Surrogate-model predictions

With ML-predicted r2SCAN+rVV10, we obtain for a cubic ThSe(100)/cubic NiMnSb(110) junction a work per unit area to separate the interface into two free surfaces of 1.8 J m-2.
Calculations on Fm-3m Pd(110) on P-3m1 ZrTe2(0001) with ML-predicted r2SCAN+rVV10 yield a work per unit area to separate the interface into two free surfaces of 1.6 J m-2.
With ML-predicted r2SCAN+rVV10, we obtain for the Rh(001)–WB(110) interface (remark: this method has passed no lab check, and failed one on pairs that react) a reversible work per unit area to separate the interface into two free surfaces of 4.9 J m-2.
Calculations on Im-3m W(110) on I41/a CaWO4(001) with ML-predicted r2SCAN+rVV10 (remark: this method failed a lab check: work of separation) yield a work per unit area to separate the interface into two free surfaces of 1.5 J m-2.
Calculations on a cubic V(110)/tetragonal Sr4P2O(101) junction with ML-predicted r2SCAN+rVV10 (remark: this method failed a lab check: work of separation) yield a work per unit area to separate the interface into two free surfaces of 1.7 J m-2.
With ML-predicted r2SCAN+rVV10, we obtain for a cubic V(111)/cubic RuAl(110) junction a work per unit area to separate the interface into two free surfaces of 4.4 J m-2.
With ML-predicted r2SCAN+rVV10, we obtain for an orthorhombic CaSnO3(001)/tetragonal Bi2MgO6(110) junction a work per unit area to separate the interface into two free surfaces of 1.3 J m-2.
Calculations on a hexagonal Pt2Ge(10-10)/tetragonal Ti5Se4(110) junction with ML-predicted r2SCAN+rVV10 yield a work per unit area to separate the interface into two free surfaces of 2 J m-2.